Machine-learning estimates, not calculations

compound; functional; remark; work per unit area to separate the interface into two free surfaces [J m⁻²]
InAs(100)/ZrSiO4(110); estimated r2SCAN+rVV10; -; 0.46
YB4(110)/Mg(10-10); estimated r2SCAN+rVV10; -; 2.32
SrPd2(111)/LaMg(100); estimated r2SCAN+rVV10; -; 1.93
Mo5Si3(100)/fcc Co(100); estimated r2SCAN+rVV10; -; 4.85
Li2Se(110)/Rh2S3(100); estimated r2SCAN+rVV10; -; 0.84
LaScO3(001)/cubic CdS(110); estimated r2SCAN+rVV10; -; 1.26
TiAl3(101)/PbI2(0001); estimated r2SCAN+rVV10; this method failed a lab check: work of separation; 0.63
C2/m Ni3Sn4(100) on Pnnm PtGe2(010); estimated r2SCAN+rVV10; -; 2.37
FeCo(110)/BaZrO3(110); estimated r2SCAN+rVV10; this method failed a lab check: work of separation; 1.6
YB2(11-20)/Zr3Ge(100); estimated r2SCAN+rVV10; -; 3.3
Nb2Se3(10-1)/Ge(110); estimated r2SCAN+rVV10; this method failed a lab check: work of separation; 0.88
Cr3Si(111)/Zr2InN(0001); estimated r2SCAN+rVV10; -; 4.79
Cmcm FeAl6(100) on C2/m CuAl(11-2); estimated r2SCAN+rVV10; -; 2.92
NdCd(100)/SrMg2As2(0001); estimated r2SCAN+rVV10; this method failed a lab check: work of separation; 1.32
fcc Co(110)/InSbS3(001); estimated r2SCAN+rVV10; this method failed a lab check: work of separation; 2.42
Ni3Sn4(20-1)/In(101); estimated r2SCAN+rVV10; -; 1.74
VIr3(110)/TaN(10-10) (P-62m); estimated r2SCAN+rVV10; -; 4.94
hexagonal NbN(10-12)/Sb2Se3(100); estimated r2SCAN+rVV10; this method failed a lab check: work of separation; 2.82
NiSb2(101)/hexagonal Co(0001); estimated r2SCAN+rVV10; -; 2.23
SrTl(111)/Sr2Ta2O7(010); estimated r2SCAN+rVV10; this method failed a lab check: work of separation; 1
tetragonal YSi2(101)/Cu3AsS4(010); estimated r2SCAN+rVV10; this method failed a lab check: work of separation; 2.35
Pm-3n Nb3Au(100) on Fm-3m BaSe(100); estimated r2SCAN+rVV10; this method failed a lab check: work of separation; 1.14
Yb(100)/MgAl2O4(100); estimated r2SCAN+rVV10; this method failed a lab check: work of separation; 2.04
ZrGeO4(112)/Ba2ZnN2(101); estimated r2SCAN+rVV10; -; 0.91